Properties predicted by machine learning for real and hypothetical materials.

Q: What does ML-HSE06 hybrid DFT give for BaMg₂(CO₃)₂F₂ (space group Cmcm, #63) (remark: without LO-TO splitting)?
A: The top optical phonon is 1560 cm⁻¹.

Q: What does ML-r²SCAN with HSE06 band edges give for NbS on Si(110), with segregated O (remark: this method failed a lab check)?
A: The electron barrier is 0.27 eV.

Task: estimate the ML-r²SCAN+rVV10 result for SrSn(010) grown on CdZnTe₂(100) [zincblende (110)] (remark: this method failed a lab check).
Answer: work of separation 0.70 J/m²

Task: estimate the ML-r²SCAN with HSE06 band edges result for N on O's site in LuYO2(O2) (space group Cm) (remark: further charges may be stable).
Answer: transition level above valence band (0/-1) 2.66 eV